A fitted model's guesses for possibly hypothetical materials:

[ML-r2SCAN with HSE06 band edges] AlGaN2(10-10) contacted by NiBi2 (remark: this method failed a lab check): Schottky barrier height for electrons = 2.01 eV
[ML-r2SCAN with HSE06 band edges] β-Ga2O3(001) contacted by OsO2 (remark: this method failed a lab check): Schottky barrier height for electrons = 1.49 eV
[ML-r2SCAN with HSE06 band edges] c-BN(001) contacted by La4Rh3 (remark: this method failed a lab check): Schottky barrier height for electrons = 3.58 eV
[ML-r2SCAN with HSE06 band edges] InGaP2(110) contacted by YGa6 (remark: this method failed a lab check): Schottky barrier height for electrons = 0.71 eV